Machine-learning estimates, not calculations

With surrogate HSE, we obtain for the platinum-manganese pair (Pt_Si–Mn_i) in c-Si a binding energy E_b for (Pt_Si-Mn_i)^{-} from Pt_Si^{-} + Mn_i^{0} (energy cost of separating the pair) of 1.46 eV.
With surrogate HSE, we obtain for the iron-copper pair (Fe_Hf–Cu_i) in HfSiO4 (I4_1/amd) a binding energy E_b for E_F at the CBM (energy cost of separating the pair) of 0.14 eV.
With ML-HSE, we obtain for the carbon-carbon pair (C_La–C_O) in A-La2O3 a binding energy E_b for (C_La-C_O)^{3+} from C_La^{+} + C_O^{2+} (energy cost of separating the pair) of 3.33 eV.
Calculations on the gallium-tin pair (Ga_Zr–Sn_Zr) in zircon (ZrSiO4) with ML-estimated HSE yield a binding energy E_b for (Ga_Zr-Sn_Zr)^{3-} from Ga_Zr^{-} + Sn_Zr^{2-} (energy cost of separating the pair) of -0.27 eV.
With ML-predicted HSE, we obtain for the vacancy-nitrogen pair (V_Hf–N_i) in monoclinic HfO2 (P2_1/c) a binding energy E_b for (V_Hf-N_i)^{2-} from V_Hf^{4-} + N_i^{2+} (energy cost of separating the pair) of 4.74 eV.
Calculations on the sulfur-tungsten pair (S_Se–W_Zn) in zinc-blende ZnSe (F-43m) with estimated HSE yield a binding energy E_b for (S_Se-W_Zn)^{2+} from S_Se^{0} + W_Zn^{2+} (energy cost of separating the pair) of 0.18 eV.
Calculations on the indium-tin pair (In_Zr–Sn_Zr) in monoclinic ZrO2 (P2_1/c) with ML-predicted HSE yield a binding energy E_b for (In_Zr-Sn_Zr)^{3-} from In_Zr^{-} + Sn_Zr^{2-} (energy cost of separating the pair) of -0.18 eV.
Calculations on a vanadium substitutional next to an interstitial hydrogen atom in cubic diamond (C) with ML-predicted HSE yield a binding energy E_b for E_F at the VBM (energy cost of separating the pair) of 0.09 eV.
With estimated HSE, we obtain for Sr on Si's site next to vanadium (V, which isn't a vacancy) on Si's site in 4H-SiC (P63mc) a binding energy E_b for neutral pair from neutral constituents (energy cost of separating the pair) of 1.1 eV.
Calculations on the calcium-lanthanum pair (Ca_W–La_W) in 2H-WSe2 (P6_3/mmc) with ML-estimated HSE yield a binding energy E_b for E_F at the VBM (energy cost of separating the pair) of 1.73 eV.
Calculations on the chromium-fluorine pair (Cr_i–F_i) in zincite (ZnO) with surrogate HSE yield a binding energy E_b for (Cr_i-F_i)^{+} from Cr_i^{2+} + F_i^{-} (energy cost of separating the pair) of 1.41 eV.
With ML-predicted HSE, we obtain for the iron-indium pair (Fe_Zr–In_Hf) in ordered Hf0.5Zr0.5O2 (Pc) (an ordered alloy) a binding energy E_b for (Fe_Zr-In_Hf)^{4-} from Fe_Zr^{3-} + In_Hf^{-} (energy cost of separating the pair) of -0.29 eV.